* CaKSbCl₆ [P312, trigonal], neutral point defect V_Cl, Cl-rich conditions: ML-r2SCAN+rVV10 defect formation enthalpy ΔHf 3.14 eV
* SnSc₃SbTe₃O₃ [R3, rhombohedral], neutral point defect V_O, O-rich conditions: ML-r2SCAN+rVV10 defect formation enthalpy ΔHf 6.10 eV
* Co₂In₂SrBa [P1, triclinic], neutral point defect V_Co, Co-rich conditions: ML-r2SCAN defect formation enthalpy ΔHf 0.08 eV
* K2TlIn3O6 [C2/m], neutral Tl vacancy, Tl-rich: ML-r2SCAN defect formation enthalpy ΔHf 1.92 eV
* Ti₃₅CuC₃₆ [P4/mmm, tetragonal], neutral point defect V_C, C-rich conditions: ML-r2SCAN defect formation enthalpy ΔHf -0.21 eV
* Li3AgIrPt3O14 [Pnma], neutral Ag vacancy, Ag-rich: ML-r2SCAN defect formation enthalpy ΔHf 2.59 eV
* RhBaK₂O₄ [I4̄m2, tetragonal], neutral point defect V_O, O-rich conditions: ML-r2SCAN defect formation enthalpy ΔHf 2.57 eV
* Ba11As4Se5 [Cc], neutral Se vacancy, Se-rich: ML-r2SCAN+rVV10 defect formation enthalpy ΔHf 4.96 eV
* Pd₅Ge₃ [Pbam, orthorhombic], neutral point defect V_Ge, Ge-rich conditions: ML-r2SCAN defect formation enthalpy ΔHf 0.77 eV
* Y5Al2Hf4 [Pbam], neutral Al vacancy, Al-rich: ML-r2SCAN defect formation enthalpy ΔHf 2.47 eV
* Cu₃NbP₄O₁₆ [Pm, monoclinic], neutral point defect V_Cu, Cu-rich conditions: ML-r2SCAN defect formation enthalpy ΔHf 3.13 eV
* MnLi₂N [F4̄3m, cubic], neutral point defect V_Li, Li-rich conditions: ML-r2SCAN defect formation enthalpy ΔHf 0.48 eV